Surrogate-model predictions

With estimated r²SCAN+rVV10, we obtain for In(110) on VTc(110) an ideal work of separation (W_sep) of 2.91 J/m2.